Predictions of a model fitted to DFT for materials that may not exist (not first-principles results)

Task: estimate the ML-r2SCAN with HSE06 band edges result for a V_Lu center in LuYAl2O6 in Pmc2_1, No. 26 (in the growth limit that most favours this defect) (remark: further charges may be stable).
Answer: formation energy with Fermi level in mid gap -0.32 eV

Task: estimate the ML model of the study of a defect (r2SCAN, against HSE06's band edges) result for a Pd_Al center in Zn2AlO2N in Cmc2_1, No. 36 (remark: further charges may be stable).
Answer: defect's formation energy in mid-gap, under the growth that favours it 5.60 eV

Q: What does ML-r2SCAN+rVV10 with HSE06 band edges give for vanadium incorporated on the Ga sublattice in BiY2GaS6 in P-1, No. 2 (in the growth limit that most favours this defect) (remark: further charges may be stable)?
A: The formation energy with Fermi level in mid gap is 0.82 eV.

Task: estimate the ML model of the study of a defect (r2SCAN, against HSE06's band edges) result for a Sr_i center in lanthana in P-3m1, No. 164 (remark: further charges may be stable).
Answer: defect's formation energy in mid-gap, under the growth that favours it 1.44 eV

Q: What does an ML model of the study of a defect (r2SCAN, against HSE06's band edges) give for Be on B's site in BP in F-43m (remark: further charges may be stable)?
A: The defect's formation energy in mid-gap, under the growth that favours it is 0.77 eV.

Q: What does ML-r2SCAN with HSE06 band edges give for interstitial H in Sr2InNbO6 in P21/c (in the growth that favours it most) (remark: further charges may be stable)?
A: The formation energy with Fermi level in mid gap is 0.76 eV.

Q: What does an ML model of the study of a defect (r2SCAN, against HSE06's band edges) give for a Si_Ge center in Sr3Ag6Ge7SO20 in Ama2, No. 40 (remark: further charges may be stable)?
A: The defect's formation energy in mid-gap, under the growth that favours it is 0.12 eV.

Q: What does an ML model of the study of a defect (r2SCAN, against HSE06's band edges, with one trapped carrier's self-interaction removed) give for a K_i center in scandium aluminate in Pnma, No. 62 (remark: further charges may be stable)?
A: The defect's formation energy in mid-gap, under the growth that favours it is 8.67 eV.

Task: estimate the ML-r2SCAN+rVV10 with HSE06 band edges result for Sb vacancy in CdGa4Sb4Te in P1 (in the growth that favours it most) (remark: further charges may be stable).
Answer: formation energy with Fermi level in mid gap 1.96 eV

Task: estimate the ML model of the study of a defect (r2SCAN, against HSE06's band edges, with one trapped carrier's self-interaction removed) result for a Cr_Ga center in KGa2VO6 in C2/c, No. 15 (remark: further charges may be stable).
Answer: defect's formation energy in mid-gap, under the growth that favours it 0.51 eV

Q: What does ML-r2SCAN with HSE06 band edges give for a Sr_i center in SrMgGe in Pnma, No. 62 (in the growth limit that most favours this defect) (remark: further charges may be stable)?
A: The formation energy with Fermi level in mid gap is 4.26 eV.

Q: What does ML-r2SCAN with HSE06 band edges give for Ni on Cu's site in CuInSeS in Cc (in the growth that favours it most) (remark: further charges may be stable)?
A: The formation energy with Fermi level in mid gap is 0.32 eV.